Surrogate-model predictions

baddeleyite-type HfO2, Se on O's site next to Sn on Hf's site / estimated HSE06 (remark: shallow levels aren't counted) / transition level for +4/+2 relative to the VBM 1.21 eV
3C-SiC, La on C's site next to a vacancy of Si / ML-predicted HSE06 / binding energy with pair and constituents neutral 5.6 eV